Machine-learning estimates, not calculations

With ML-predicted r²SCAN+rVV10, we obtain for a Pm-3m TmIn3 (100)/Fm-3m magnesium stannide (110) stack (remark: this method failed a lab check: work of separation) a work of separation per unit area of 1.37 J/m^2.
Calculations on a Cmcm CaAg (010)/Fm-3m lithium sulfide (110) stack with ML-predicted r²SCAN+rVV10 (remark: this method failed a lab check: work of separation) yield a work of separation per unit area of 0.8 J/m^2.
Calculations on a Pm-3m VIr3 (100)/P-6m2 niobium nitride (10-12) stack with ML-predicted r²SCAN+rVV10 yield a work of separation per unit area of 5.05 J/m^2.
Calculations on a Pm-3m FeCo (110)/P6_3/mcm Y5Si3 (0001) stack with ML-predicted r²SCAN+rVV10 yield a work of separation per unit area of 3.16 J/m^2.
Calculations on a P4/mbm V3B2 (110)/Pm-3m LiTl (110) stack with ML-predicted r²SCAN+rVV10 yield a work of separation per unit area of 2.63 J/m^2.
Calculations on a Pm-3n tungsten (111)/P-3m1 praseodymium oxysulfide (0001) stack with ML-predicted r²SCAN+rVV10 (remark: this method failed a lab check: work of separation) yield a work of separation per unit area of 2.61 J/m^2.
With ML-predicted r²SCAN+rVV10, we obtain for a lithium (110)/Mo-terminated dimolybdenum boride (001) (CuAl2 type) stack (remark: this method has passed no lab check, and failed one on pairs that react) an interface separation energy of 2.17 J/m^2.
Calculations on Fm-3m TaN(100) on R-3 TiNb3O6(10-11) with ML-predicted r²SCAN+rVV10 (remark: this method failed a lab check: work of separation) yield a work of separation per unit area of 1.61 J/m^2.
Calculations on a Cmce gallium (100)/P6_3/mmc ruthenium (0001) stack with ML-predicted r²SCAN+rVV10 yield a work of separation per unit area of 3.68 J/m^2.
With ML-predicted r²SCAN+rVV10, we obtain for a R-3m Ba3P2O8 (01-15)/I4/mmm barium peroxide (110) stack a work of separation per unit area of 0.73 J/m^2.
With ML-predicted r²SCAN+rVV10, we obtain for a P6/mmm scandium diboride (0001)/I4/mmm NbGa3 (001) stack a work of separation per unit area of 4.72 J/m^2.
With ML-predicted r²SCAN+rVV10, we obtain for an iridium (111)/Ta-terminated tantalum nitride (10−11) (tungsten carbide structure) stack (remark: this method has passed no lab check, and failed one on pairs that react) an interface separation energy of 5.17 J/m^2.
With ML-predicted r²SCAN+rVV10, we obtain for a P6_422 tantalum disilicide (10-11)/P4/mmm CoPt (101) stack a work of separation per unit area of 3.88 J/m^2.
With ML-predicted r²SCAN+rVV10, we obtain for a Fddd titanium disilicide (010)/Pnnm calcium bromide (100) stack (remark: this method failed a lab check: work of separation) a work of separation per unit area of 0.6 J/m^2.
Calculations on an I4_1md tantalum phosphide (101)/F-43m ErNiSb (110) stack with ML-predicted r²SCAN+rVV10 (remark: this method failed a lab check: work of separation) yield a work of separation per unit area of 2.62 J/m^2.
With ML-predicted r²SCAN+rVV10, we obtain for a Fm-3m lithium selenide (110)/Pnma lanthanum scandate (100) stack a work of separation per unit area of 1.32 J/m^2.
With ML-predicted r²SCAN+rVV10, we obtain for a P-3m1 zirconium ditelluride (0001)/Cmc2_1 Ge2ON2 (010) stack (remark: this method failed a lab check: work of separation) a work of separation per unit area of 0.31 J/m^2.
With ML-predicted r²SCAN+rVV10, we obtain for a P-42_1c Pd4Se (001)/Cmcm Ca3VN3 (100) stack (remark: this method failed a lab check: work of separation) a work of separation per unit area of 2.02 J/m^2.
With ML-predicted r²SCAN+rVV10, we obtain for an I4/mmm TaNi2 (001)/Pm-3n niobium-tin (110) stack a work of separation per unit area of 4.61 J/m^2.
Calculations on P6/mmm YB2(10-11) on I41md NbP(001) with ML-predicted r²SCAN+rVV10 yield a work of separation per unit area of 3.52 J/m^2.
With ML-predicted r²SCAN+rVV10, we obtain for a Pnma scandium aluminate (100)/F-43m lithium zinc nitride (110) stack a work of separation per unit area of 1.9 J/m^2.
With ML-predicted r²SCAN+rVV10, we obtain for Pm-3m PdCu3(110) on P4/mmm CuAu(110) a work of separation per unit area of 3.06 J/m^2.
Calculations on a Pm-3m YMg (110)/Fd-3m silicon (110) stack with ML-predicted r²SCAN+rVV10 (remark: this method failed a lab check: work of separation) yield a work of separation per unit area of 3.1 J/m^2.
With ML-predicted r²SCAN+rVV10, we obtain for an I4/m Ti5Se4 (100)/Fm-3m barium fluoride (110) stack (remark: this method failed a lab check: work of separation) a work of separation per unit area of 0.35 J/m^2.
Calculations on an Im-3m cesium (111)/P-6m2 molybdenum monocarbide (10-10) stack with ML-predicted r²SCAN+rVV10 yield a work of separation per unit area of 0.99 J/m^2.
Calculations on P-3m1 Ta2C(01-11) on R-3 SbI3(0001) with ML-predicted r²SCAN+rVV10 (remark: this method failed a lab check: work of separation) yield a work of separation per unit area of 1.08 J/m^2.
With ML-predicted r²SCAN+rVV10, we obtain for an I-42d copper gallium sulfide (110)/Fm-3m potassium chloride (100) stack a work of separation per unit area of 0.28 J/m^2.
With ML-predicted r²SCAN+rVV10, we obtain for an I4/m Nb5Te4 (100)/Fm-3m terbium arsenide (100) stack a work of separation per unit area of 0.39 J/m^2.
With ML-predicted r²SCAN+rVV10, we obtain for P-4m2 Si3Ge(110) [diamond structure (100)] on C2221 Y3TaO7(010) a work of separation per unit area of 1.16 J/m^2.
Calculations on Cmcm Pd3S(001) on Cmcm ZrSi2(021) with ML-predicted r²SCAN+rVV10 yield a work of separation per unit area of 2.96 J/m^2.
With ML-predicted r²SCAN+rVV10, we obtain for an Im-3m tantalum (110)/C2/m aluminum niobate (001) stack (remark: this method failed a lab check: work of separation) a work of separation per unit area of 1.97 J/m^2.
With ML-predicted r²SCAN+rVV10, we obtain for a P6_3/mmc niobium gallium carbide (0001)/P2_12_12_1 silver metasilicate (001) stack (remark: this method failed a lab check: work of separation) a work of separation per unit area of 3.46 J/m^2.